ML estimates for known or invented materials (not first-principles results):

With ML-r2SCAN+rVV10, we obtain for K2Gd6N2Te7 [C2/m] a separation between the lowest conduction band and the next one of the same spin of 0.16 eV. With ML-r2SCAN+U, we obtain for KTlCoCu3F12 [P-1] a separation between the lowest conduction band and the next one of the same spin of 0.14 eV.